Rough figures, taken from calculations and perturbed at random

Q: What does approximate hybrid DFT (HSE06) give for the Ga<sub>Sb</sub>–Be<sub>Ga</sub> pair in cubic gallium(III) antimonide (remark: Ga_Sb(0) may not be converged)?
A: The binding energy E<sub>b</sub> (E<sub>F</sub> at the VBM, positive if bound) is 0.19 eV.

Q: What does approximate hybrid DFT (HSE06) give for the V<sub>O</sub>–In<sub>Hf</sub> pair in monoclinic hafnium(IV) oxide (space group P2<sub>1</sub>/c)?
A: The binding energy E<sub>b</sub> (neutral defects, positive if bound) is 4.85 eV.

Q: What does approximate hybrid DFT (HSE06) give for the H<sub>i</sub>–V<sub>O</sub> pair in B4 zinc monoxide (remark: the atom fills the vacancy)?
A: The binding energy E<sub>b</sub> (neutral defects, positive if bound) is 1.06 eV.

Task: estimate the approximate hybrid DFT (HSE06) result for N on C's site next to interstitial N in 4H-SiC (space group P63mc) (remark: N_i can rearrange into a lower defect).
Answer: binding energy E<sub>b</sub> (neutral defects, positive if bound) 1.92 eV

Task: estimate the approximate hybrid DFT (HSE06) result for the S<sub>O</sub>–N<sub>O</sub> pair in alpha-quartz silicon(IV) oxide (space group P3<sub>2</sub>21).
Answer: binding energy E<sub>b</sub> ((N<sub>O</sub>-S<sub>O</sub>) (q = +1) from N<sub>O</sub> (q = 0) + S<sub>O</sub> (q = +1), positive if bound) 1.37 eV

Task: estimate the approximate hybrid DFT (HSE06) result for the N<sub>O</sub>–Al<sub>Ge</sub> pair in α-quartz germanium(IV) oxide (remark: Al_Ge–N_O(+2) has rearranged away from the named sites; the host may rearrange around Al_Ge–N_O(+2); the host may rearrange around N_O(+2)).
Answer: binding energy E<sub>b</sub> (Fermi level at the host's own trapped hole's level, positive if bound) 2.05 eV

Q: What does approximate hybrid DFT (HSE06) give for Ga on Cd's site next to P on Te's site in zinc-blende CdTe (space group F-43m) (remark: the host may rearrange around P_Te(+1))?
A: The binding energy E<sub>b</sub> (E<sub>F</sub> at the VBM, positive if bound) is 0.31 eV.

Q: What does approximate hybrid DFT (HSE06) give for the F<sub>i</sub>–N<sub>O</sub> pair in m-zirconium(IV) oxide (remark: N_O–F_i(0) can rearrange into a lower defect; N_O–F_i can rearrange into a lower defect; the host may rearrange around F_i(0); F_i can rearrange into a lower defect)?
A: The binding energy E<sub>b</sub> (neutral defects, positive if bound) is 1.58 eV.

Q: What does approximate hybrid DFT (HSE06) give for the S<sub>P</sub>–N<sub>P</sub> pair in zinc-blende gallium monophosphide (space group F-43m) (remark: the host may rearrange around N_P–S_P(-1))?
A: The binding energy E<sub>b</sub> ((N<sub>P</sub>-S<sub>P</sub>) (q = -1) from N<sub>P</sub> (q = 0) + S<sub>P</sub> (q = +1) + 2 e⁻, positive if bound) is 0.75 eV.

Task: estimate the approximate hybrid DFT (HSE06) result for the V<sub>As</sub>–S<sub>As</sub> pair in zinc-blende gallium monoarsenide (remark: S_As–v_As(-1) can rearrange into a lower defect; the host may rearrange around S_As–v_As(-1); S_As–v_As can rearrange into a lower defect; v_As can rearrange into a lower defect).
Answer: binding energy E<sub>b</sub> ((S<sub>As</sub>-V<sub>As</sub>) (q = -1) from S<sub>As</sub> (q = +1) + V<sub>As</sub> (q = -1) + e⁻, positive if bound) 0.67 eV

Q: What does approximate hybrid DFT (HSE06) give for the O<sub>i</sub>–O<sub>i</sub> pair in α-aluminum(III) oxide?
A: The binding energy E<sub>b</sub> (neutral defects, positive if bound) is 0.58 eV.

Task: estimate the approximate hybrid DFT (HSE06) result for the C<sub>Si</sub>–C<sub>Si</sub> pair in β-trisilicon tetranitride (space group P6<sub>3</sub>/m).
Answer: binding energy E<sub>b</sub> ((C<sub>Si</sub>-C<sub>Si</sub>) (q = +1) from C<sub>Si</sub> (q = 0) + C<sub>Si</sub> (q = +1), positive if bound) 0.65 eV

Q: What does approximate hybrid DFT (HSE06) give for the V<sub>Sn</sub>–N<sub>O</sub> pair in alpha-tin(II) oxide?
A: The binding energy E<sub>b</sub> ((N<sub>O</sub>-V<sub>Sn</sub>) (q = -1) from N<sub>O</sub> (q = -1) + V<sub>Sn</sub> (q = -2) + 2 h⁺, positive if bound) is -1.25 eV.

Q: What does approximate hybrid DFT (HSE06) give for the V<sub>O</sub>–C<sub>O</sub> pair in hafnium zirconate (HfZrO<sub>4</sub>) (space group Pc) (chemically ordered alloy)?
A: The binding energy E<sub>b</sub> ((C<sub>O</sub>-V<sub>O</sub>) (q = 0) from C<sub>O</sub> (q = -2) + V<sub>O</sub> (q = +2), positive if bound) is 1.29 eV.

Task: estimate the approximate hybrid DFT (HSE06) result for Al on B's site next to Si on B's site in h-BN (space group P63/mmc).
Answer: binding energy E<sub>b</sub> ((Al<sub>B</sub>-Si<sub>B</sub>) (q = 0) from Al<sub>B</sub> (q = 0) + Si<sub>B</sub> (q = 0), positive if bound) 0.95 eV

Task: estimate the approximate hybrid DFT (HSE06) result for the C<sub>i</sub>–Al<sub>C</sub> pair in diamond (carbon) (remark: the host may rearrange around Al_C–C_i(-3)).
Answer: binding energy E<sub>b</sub> ((Al<sub>C</sub>-C<sub>i</sub>) (q = -3) from Al<sub>C</sub> (q = -1) + C<sub>i</sub> (q = -2), positive if bound) 2.06 eV